Estimated by a model fitted to DFT

surrogate HSE predicts that the phosphorus–oxygen complex (P_N–O_i) in wurtzite GaN has a pair binding energy for P_N[0] + O_i[-2] -> (P_N–O_i)[-2] (energy released on pairing) of 0.18 eV. ML-predicted HSE gives O on C's site next to Zr on C's site in 4H-SiC (space group P63mc) a pair binding energy for neutral defects (energy released on pairing) of 1.55 eV.